Estimates for ideal, clean interfaces

According to estimated r2SCAN+rVV10, a hexagonal Hf₅Ge₃(10-11)/rhombohedral Ni₃S₂(21-31) stack has a work of interfacial separation of 3.28 J/m^2.

At the estimated r2SCAN+rVV10 level, Pb(001)/ZrN(110) (remark: this method has passed no lab check, and failed one on pairs that react) shows a work of separation (WoS) of 1.77 J/m^2.

According to estimated r2SCAN+rVV10, a hexagonal LiPd(10-10)/perovskite LaLuO₃(100) stack (remark: this method failed a lab check: work of separation) has a work of interfacial separation of 1.44 J/m^2.

According to estimated r2SCAN+rVV10, Fm-3m Pt(111) on P21/m V2O5(001) (remark: this method failed a lab check: work of separation) has a work of interfacial separation of 0.73 J/m^2.

At the estimated r2SCAN+rVV10 level, a kesterite Cu₂ZnSnS₄(001)/tetragonal Cu₂CdSnS₄(001) stack shows a work of interfacial separation of 0.95 J/m^2.

According to estimated r2SCAN+rVV10, a chalcopyrite AgGaTe₂(103)/hexagonal CuScO₂(10-10) stack has a work of interfacial separation of 0.64 J/m^2.

According to estimated r2SCAN+rVV10, a bcc Li(110)/cubic ZrB₁₂(110) stack has a work of interfacial separation of 3.02 J/m^2.

At the estimated r2SCAN+rVV10 level, a B2 HoRh(110)/SiO₂(001) [P4₁2₁2] stack (remark: this method failed a lab check: work of separation) shows a work of interfacial separation of 2.87 J/m^2.